Surrogate-model predictions

formula, method, ideal work of separation (W_sep) [J m-2]
Fd-3m PrPt2(111) on Pm-3m LaSn3(110), ML-r2SCAN+rVV10, 2.58
cubic TiIr3 (111)/hcp Er (0001) interface, ML-r2SCAN+rVV10, 4.37
orthorhombic InS (101)/ilmenite-type CaSnO3 (01-12) interface, ML-r2SCAN+rVV10, 0.96
tetragonal NiF2 (110)/monoclinic ZrS3 (001) interface, ML-r2SCAN+rVV10, 0.24